Q: What does ML-PBEsol + spin-orbit coupling give for Ca2Pt3Si5 (Ibam)?
A: The resistivity at 300 K is 50 μΩ cm.

Task: estimate the ML-PBEsol + spin-orbit coupling result for As9 Cu3 Mg4 Y3 (P4/nmm, no. 129).
Answer: resistivity at 300 K 27.2 μΩ cm

Q: What does ML-r²SCAN give for Al1 N3 Ti4 (P6_3/mmc, no. 194)?
A: The resistivity at 300 K is 48 μΩ cm.

Q: What does ML-r²SCAN give for Ba1 Ga12 Ir5 Mg5 (Cm, no. 8)?
A: The resistivity at 300 K is 56 μΩ cm.